Machine-learning estimates for known or invented materials (not simulated directly).

According to ML-HSE06 hybrid DFT, RbCuFe2O4 in P-6m2, no. 187 has a predicted electronic band gap of 1.99 eV.